Machine-learning estimates, not calculations

ML-HSE06 predicts that the nearest-neighbour pair of Mg on the B sublattice and Y on the B sublattice in cubic BN has a fixed-charge binding energy (q = 0) of 1.04 eV.
ML-r2SCAN gives F substituting Ti and migrating via a Ti vacancy in TiSi2 (C54) a migration barrier of 3.8 eV.